| Formula | Symmetry | Case | Theory | Result |
|---|---|---|---|---|
| LuBiCl6 | C2 | (001) surface | ML-r2SCAN+rVV10 | IP 8.1 eV |
| trigonal SrI$_2$ | P$\bar{3}$m1, #164 | temperature: 300 | ML-r2SCAN+rVV10 | r2SCAN-BTE orientationally averaged lattice thermal conductivity at room temperature in the isotopically pure limit 1.6 W m⁻¹ K⁻¹ |